Neural-network predictions (not first-principles results).

Formula & Symmetry & Functional & C$_{13}$ [GPa] \\
\hline
Cr$_5$Ir$_6$Si & Immm & ML-DFT (r2SCAN) & 173 \\
UAl$_3$S$_3$ & P6$_3$/mmc & ML-DFT (r2SCAN) & 42 \\
NiCoSnS4 & Amm2 & ML-r2SCAN+rVV10 & 49 \\
Tl$_6$FeCl$_8$ & I4/mmm & ML-r2SCAN+U & 16 \\
La6V5O15 & P21 & ML-r2SCAN+U & 103 \\
La$_2$BiZn$_3$Al$_4$ & P-4m2 & ML-DFT (r2SCAN) & 54 \\
Sc$_2$Mn$_2$Sn$_2$C & I4/mmm & ML-DFT (r2SCAN) & 40 \\
Y$_3$Sc$_3$Al$_2$Sn$_6$ & Cmcm & ML-DFT (r2SCAN) & 42 \\
La$_6$Nb$_2$PS$_9$ & P222 & ML-r2SCAN+rVV10 & 53 \\
PuCl4 & P212121 & ML-DFT (r2SCAN) & 13 \\
Na$_3$Ti$_3$PbSe$_8$ & P-3m1 & ML-DFT (r2SCAN) & 26 \\
Y$_8$Sn$_2$Mo$_3$Ir$_3$ & P-42$_1$m & ML-r2SCAN+rVV10 & 67 \\